ML-HSE06 hybrid DFT gives glassy As25Ge8Sb20Se34Te13 (remark: a learned potential made the glass) a predicted electronic gap not counting tail states of 1.70 eV.
ML-r2SCAN meta-GGA predicts that glassy Ga0.75Y0.25OxNy (N/(N+O) = 0.36) (remark: a learned potential made the glass) has a predicted electronic gap counting tail states of 2.59 eV.
ML-HSE06 hybrid DFT gives amorphous As19Si10Te50Se21 (remark: a learned potential made the glass) a predicted electronic gap not counting tail states of 1.61 eV.
ML-r2SCAN meta-GGA predicts that glassy Si0.54La0.24Al0.22O1.77 (remark: a learned potential made the glass) has a predicted electronic gap counting tail states of 4.42 eV.